These calculated values have been blurred a little, so none is exact.

For the arsenic dopant replacing silicon at site 1 of atomic plane 4 (coordinated by 4 Si) at the interface between silicon and amorphous Ti0.33Si0.67, sample 3, approximate r2SCAN (VASP, unrelaxed) gives the change in electron Schottky barrier height as about -0.85 eV.
Result for Mo Σ3(110) twist GB + S_Mo (large-volume site), approximate LDA (Quantum ESPRESSO, on a learned potential's structure, mesh ang: 32) level, per-defect segregation energy: about -0.76 eV.
Applied to the crystalline Au3Ni–HfO2 interface, with 4.5 interfacial O atoms per nm² (remark: a learned potential made the glass), approximate r2SCAN gives the W_sep (unrelaxed) as 2.62 J m-2.
In this work, the grain boundary segregation free energy for Zn in Ag at 550 K at the approximate r2SCAN level is about -0.25 eV.
We report the approximate r2SCAN E(Sb site, 7th GaSb atomic layer) − E(main interface site) for Se in place of Sb at the interface of InAs on GaSb(001) (1.33×10¹⁴ per cm²) as 0.28 eV.
We report the approximate HSE06 E_c − ε(2-/4-) for a defect pair of substitutional Ge on the Zr site and a vacant Zr site in monoclinic ZrO2 (remark: the host may rearrange around Ge_Zr–v_Zr(-2); Ge_Zr–v_Zr(-4) may not be converged) as 2.66 eV.
With exchange and correlation described by approximate r2SCAN, the energy of the highest-lying transition state in which the impurity atom moves for migration of the N_Se–Vac_Se pair in bulk 2H-WSe2 (P63/mmc, q=+1) is about 3.74 eV.
The ε(4+/2+) − E_v obtained with approximate HSE06 for a defect pair of substitutional As on the N site and substitutional Li on the Ga site in GaN (remark: As_N–Li_Ga(+4) can rearrange into a lower defect; As_N–Li_Ga(+4) may not be converged; As_N–Li_Ga(+2) can rearrange into a lower defect; As_N–Li_Ga(+2) has rearranged away from the named sites; As_N–Li_Ga can rearrange into a lower defect; a lower state of As_N–Li_Ga(+4) may be missing) is -0.05 eV.
Estimated binding energy of the complex (> 0 is attractive) for n-type limit, E_F = E_c for Si on As's site next to a vacancy of As in zinc-blende GaAs (F-43m) (remark: v_As can rearrange into a lower defect) (approximate HSE06): 0.25 eV.
If you need the hole barrier from MgS into Hg0.5Zn0.5S for the MgS/Hg0.5Zn0.5S interface on a (001) GaAs substrate, approximate HSE06 with spin–orbit coupling gives about -1.4 eV.
Question: For Si on Hf's site next to a vacancy of Hf in HfSiO4 (I41/amd) (remark: the host may rearrange around Si_Hf–v_Hf(+2); the host may rearrange around Si_Hf–v_Hf(+1)), what is the ε(2+/+) − E_v in approximate HSE06? Answer: about 1.63 eV.
The migration energy barrier E_m parallel to the (0 0 1) plane that approximate HSE06 assigns to Fe_i diffusion in hexagonal La2O3 (P-3m1, q=+1, unpaired electrons: 3) is 0.4 eV.
